NaAgUSe3 (space group Cmcm), (110) surface by ML-r2SCAN+rVV10 → ionization potential 4.20 eV
Be2CdHgTe4 (123) surface (space group I-4) by ML-r2SCAN+rVV10 → ionization potential 5.46 eV
SnPbTe2 (110) surface (space group P4/mmm) by ML-r2SCAN → ionization potential 4.26 eV
NbAg2LiSe4 (201) surface (space group P-42m) by ML-r2SCAN+rVV10 → ionization potential 4.99 eV
VNbO5 (space group Pnma), (201) surface by ML-r2SCAN → ionization potential 8.28 eV
CsScO2 (space group P63/mmc), (10-10) surface by ML-PBEsol → ionization potential 2.99 eV
Be3C2O7 (102) surface (space group P2_1) by ML-r2SCAN → ionization potential 7.44 eV
BeB2C2 (001) surface (space group Pbcn) by ML-r2SCAN → ionization potential 4.20 eV